Estimates, from a fitted model

# ML-estimated band gap [eV]; ML-estimated Debye temperature [K]; ML-estimated high-frequency dielectric constant
KBeAs is 1.6 350 6.2
Cu2MnSnS1.31Se2.69 is 1.3 230 9
MnCaSeO is 2.6 290 4.8
Bi0.2Sb0.8SeI is 1.5 140 11
MgGa1.88Rh0.12O4 (Fd-3m) is 4.0 610 3.3
InLiSiTe4 (I-4) is 1.6 170 7.5
Li2Ga2CuGeS7 is 2.7 330 5.0
Zn8B5S15F is 3.3 320 4.8
PtTa2S6 (C2/m) is 0.74 230 16
Ga4CdAs4Se is 1.3 290 10
Ba6CrHg2Se2O17 is 2.5 270 3.8
Ca2Ba0.98Sr0.02Ge2O7 is 5.0 400 3.1
Ta2SiSb2O10 is 3.8 370 4.6
AlAgTe3Hg (Cm) is 1.2 160 9
Ca2Sr2Sb2S (I4/mmm) is 1.4 250 7.7
Bi1.4Y0.6Se3 is 0.51 190 15
AlCd2AgTe4 is 1.6 170 7.1
CuGa0.4In0.6Te2 is 1.1 210 10
Ba2SiTe2Se2 (P2_1/m) is 2.2 160 6.0
GeS0.02O0.98 is 2.3 350 5.9
Na4Mg0.95Hg0.05Ge2Se6 is 2.5 220 5.0
Cu0.9Pb0.1NiC4N4 is 2.6 250 3.3
ZnSm2S4 is 2.7 280 6.0
Sr0.99Ba0.01Cl2 (Fm-3m) is 7.5 240 2.8
Na3MoN3 is 2.1 390 4.4
GaMnNd3Se7 is 1.7 230 7.6
SnCu2SrGeS5 is 2.0 280 7.0
CsZn0.15Hg0.85SbSe3 is 1.7 120 6.6
K0.92Cs0.08SnAsSe5 is 1.6 160 6.7
ZnSb1.6Ti0.4 is 0.40 250 17
LaAsS is 0.9 320 11
Zn2WSeO7 is 4.4 290 3.5